1. GaPSb (Sb fraction 0.625)–AlGaSb (Al fraction 0.125) heterointerface, strained to GaAs (001): ML-HSE06 with spin–orbit coupling (remark: this method failed a lab check) VBM of the first layer relative to the second layer -0.43 eV
2. InGaAs (In fraction 0.5625)–In₀.₄₃₇₅Al₀.₅₆₂₅As₀.₇₅P₀.₂₅ heterointerface, strained to InP (001): ML-HSE06 with spin–orbit coupling (remark: this method failed a lab check) VBM of the first layer relative to the second layer 0.35 eV
3. HgMgTe (Hg fraction 0.3125)–HgCdTe (Hg fraction 0.625) heterointerface, strained to CdTe (001): ML-HSE06 with spin–orbit coupling (remark: this method failed a lab check) VBM of the first layer relative to the second layer -0.54 eV
4. GaAsSb (Sb fraction 0.25)–GaAsSb (Sb fraction 0.1875) heterointerface, strained to GaAs (001): ML-HSE06 with spin–orbit coupling (remark: this method failed a lab check) VBM of the first layer relative to the second layer 0.08 eV
5. GaAsP (P fraction 0.125)–AlAsSb (Sb fraction 0.1875) heterointerface, strained to Ge (110): ML-HSE06 with spin–orbit coupling (remark: this method failed a lab check) VBM of the first layer relative to the second layer 0.12 eV
6. In0.5Ga0.5P/GaAs0.125P0.875 on InP(001): ML-HSE06 with spin–orbit coupling (remark: this method failed a lab check) VBM of the first layer relative to the second layer -0.25 eV
7. InAlP (In fraction 0.5625)–Si heterointerface, strained to In₀.₁₂₅Al₀.₈₇₅As (001): ML-HSE06 with spin–orbit coupling (remark: this method failed a lab check) VBM of the first layer relative to the second layer -0.57 eV
8. ZnCdSe (Zn fraction 0.625)–Al₀.₂₅Ga₀.₇₅As₀.₂₅Sb₀.₇₅ heterointerface, strained to Zn₀.₆₂₅Cd₀.₃₇₅Se (001): ML-HSE06 with spin–orbit coupling (remark: this method failed a lab check) VBM of the first layer relative to the second layer -1.49 eV
9. AlGaSb (Al fraction 0.6875)–InAlAs (In fraction 0.625) heterointerface, strained to AlAs₀.₄₃₇₅Sb₀.₅₆₂₅ (110): ML-HSE06 with spin–orbit coupling (remark: this method failed a lab check) VBM of the first layer relative to the second layer 0.77 eV
10. AlPSb (Sb fraction 0.1875)–InGaAs (In fraction 0.3125) heterointerface, strained to GaAs (001): ML-HSE06 with spin–orbit coupling (remark: this method failed a lab check) VBM of the first layer relative to the second layer -0.56 eV
11. InAs–In₀.₆₈₇₅Ga₀.₃₁₂₅As₀.₄₃₇₅Sb₀.₅₆₂₅ heterointerface, strained to GaSb (001): ML-HSE06 with spin–orbit coupling (remark: this method failed a lab check) VBM of the first layer relative to the second layer -0.45 eV
12. In₀.₂₅Ga₀.₇₅As₀.₁₈₇₅Sb₀.₈₁₂₅–InGaSb (In fraction 0.25) heterointerface, strained to InP (001): ML-HSE06 with spin–orbit coupling (remark: this method failed a lab check) VBM of the first layer relative to the second layer -0.15 eV
13. SiGe (Ge fraction 0.78125)–InAlAs (In fraction 0.25) heterointerface, strained to InP (001): ML-HSE06 with spin–orbit coupling (remark: this method failed a lab check) VBM of the first layer relative to the second layer 0.89 eV
14. GaP–AlGaP (Al fraction 0.75) heterointerface, strained to In₀.₃₇₅Al₀.₆₂₅P (001): ML-HSE06 with spin–orbit coupling (remark: this method failed a lab check) VBM of the first layer relative to the second layer 0.46 eV
15. In₀.₅₆₂₅Al₀.₄₃₇₅As₀.₆₈₇₅Sb₀.₃₁₂₅–GaSb heterointerface, strained to AlAs₀.₂₅Sb₀.₇₅ (001): ML-HSE06 with spin–orbit coupling (remark: this method failed a lab check) VBM of the first layer relative to the second layer -0.58 eV
16. MgSSe (Se fraction 0.0625)–GeSn (Sn fraction 0.0625) heterointerface, strained to GaAs (001): ML-HSE06 with spin–orbit coupling (remark: this method failed a lab check) VBM of the first layer relative to the second layer -2.49 eV
17. CdSeTe (Te fraction 0.6875)–InGaSb (In fraction 0.25) heterointerface, strained to GaSb (110): ML-HSE06 with spin–orbit coupling (remark: this method failed a lab check) VBM of the first layer relative to the second layer -0.81 eV
18. SiSn (Sn fraction 0.125)–SiGe (Ge fraction 0.0625) heterointerface, strained to Si₀.₅Ge₀.₅ (001): ML-HSE06 with spin–orbit coupling (remark: this method failed a lab check) VBM of the first layer relative to the second layer 0.20 eV
19. In₀.₀₆₂₅Ga₀.₉₃₇₅As₀.₆₂₅P₀.₃₇₅–Al₀.₅Ga₀.₅As₀.₀₆₂₅P₀.₉₃₇₅ heterointerface, strained to In₀.₂₅Ga₀.₇₅As (001): ML-HSE06 with spin–orbit coupling (remark: this method failed a lab check) VBM of the first layer relative to the second layer 0.41 eV
20. GaAsSb (Sb fraction 0.375)–In₀.₂₅Ga₀.₇₅As₀.₇₅Sb₀.₂₅ heterointerface, strained to GaSb (110): ML-HSE06 with spin–orbit coupling (remark: this method failed a lab check) VBM of the first layer relative to the second layer 0.09 eV
21. In₀.₀₆₂₅Al₀.₉₃₇₅As₀.₃₁₂₅Sb₀.₆₈₇₅–InAlAs (In fraction 0.625) heterointerface, strained to InP (001): ML-HSE06 with spin–orbit coupling (remark: this method failed a lab check) VBM of the first layer relative to the second layer 0.43 eV
22. AlGaP (Al fraction 0.0625)–AlAsP (P fraction 0.1875) heterointerface, strained to GaAs (001): ML-HSE06 with spin–orbit coupling (remark: this method failed a lab check) VBM of the first layer relative to the second layer 0.33 eV
23. ZnTe–In₀.₃₇₅Al₀.₁₂₅Ga₀.₅As₀.₅₆₂₅P₀.₄₃₇₅ heterointerface, strained to GaAs (001): ML-HSE06 with spin–orbit coupling (remark: this method failed a lab check) VBM of the first layer relative to the second layer 0.53 eV
24. In0.625Al0.375Sb0.5P0.5/In0.0625Al0.9375As on In0.125Ga0.875P(110): ML-HSE06 with spin–orbit coupling (remark: this method failed a lab check) VBM of the first layer relative to the second layer 0.97 eV